Estimated by a model fitted to DFT

Task: estimate the estimated HSE06 result for Ti on O's site next to Zr on Ti's site in tetragonal SrTiO3 in I4/mcm (remark: shallow levels aren't counted).
Answer: (+2/+1) level measured from the valence band maximum 2.84 eV

Q: What does ML-predicted HSE06 give for substitutional S on the C site in the first coordination shell of a single Cl atom replacing C in 4H-SiC (remark: shallow levels aren't counted)?
A: The location of ε(+5/+4) above the valence band edge is 1.02 eV.

Task: estimate the ML-predicted HSE06 result for the N_O-Li_i pair in cubic In2O3 (remark: shallow levels aren't counted).
Answer: +1/0 level, VBM-referenced 1.41 eV

Task: estimate the ML-estimated HSE06 result for a nitrogen atom occupying an oxygen site paired with an extra, interstitial cobalt atom in anatase TiO2 (remark: shallow levels aren't counted).
Answer: +7/+1 ionization level above the VBM 1.89 eV

Task: estimate the surrogate HSE06 result for substitutional La on the Al sublattice beside Cl at a N site in wurtzite AlN in P63mc (remark: shallow levels aren't counted).
Answer: ε(+2/+1) − E_V 4.63 eV

Q: What does surrogate HSE06 give for a nearest-neighbor pair of strontium on the aluminum site and germanium in place of one aluminum atom in sapphire (Al2O3) (remark: shallow levels aren't counted)?
A: The thermodynamic charge transition level (+1/0) from the valence band is 0.83 eV.

Q: What does ML-predicted HSE06 give for Zn occupying one Zr site in the first coordination shell of the Na_Zr substitutional defect in baddeleyite (ZrO2) (remark: shallow levels aren't counted)?
A: The -2/-3 thermodynamic level (from VBM) is 1.61 eV.

Q: What does estimated HSE06 give for As on O's site next to P on O's site in alpha-quartz GeO2 (remark: shallow levels aren't counted)?
A: The thermodynamic +2/+1 level above the valence band is 2.09 eV.

Q: What does ML-predicted HSE06 give for the 1NN complex of Fe substituting for Hf with the Mg_Hf substitutional defect in polar orthorhombic HfO2 (remark: shallow levels aren't counted)?
A: The -2/-3 charge-state transition energy above the VBM is 1.79 eV.

Q: What does estimated HSE06 give for a complex of one Sr atom in place of a host Be atom and a single Zn atom replacing Be at nearest-neighbour separation in wurtzite BeO (remark: shallow levels aren't counted)?
A: The E(-2/-4) − E_VBM is 9.49 eV.

Task: estimate the ML-estimated HSE06 result for La on Ga's site next to Si on Ga's site in InGaZnO4 in P2/m (an ordered alloy) (remark: shallow levels aren't counted).
Answer: +2/+1 thermodynamic level (from VBM) 0.12 eV

Q: What does ML-predicted HSE06 give for one Fe atom in an interstitial position immediately neighbouring substitutional Y on the Hf site in hafnon, HfSiO4 (remark: shallow levels aren't counted)?
A: The transition level above valence band (+3/+2) is 0.78 eV.

Q: What does ML-HSE06 give for a nearest-neighbor pair of a K atom at an interstitial site and Ba substituting for W in bulk 2H-WSe2 (remark: shallow levels aren't counted)?
A: The transition level above valence band (0/-1) is 0.46 eV.

Task: estimate the ML-HSE06 result for Ag on Hf's site next to interstitial O in HfZrO4 in Pc (an ordered alloy) (remark: shallow levels aren't counted).
Answer: 0/-1 level relative to the VBM 1.15 eV

Task: estimate the estimated HSE06 result for a nearest-neighbor pair of a phosphorus atom occupying a silicon site and cobalt on the silicon site in diamond cubic Si in Fd-3m (remark: shallow levels aren't counted).
Answer: energy of the +1/0 transition above the valence band top 0.3 eV

Task: estimate the surrogate HSE06 result for the 1NN complex of substitutional Y on the Ca site with K substituting for Ca in α-CaF2 (remark: shallow levels aren't counted).
Answer: location of ε(+1/0) above the valence band edge 0.95 eV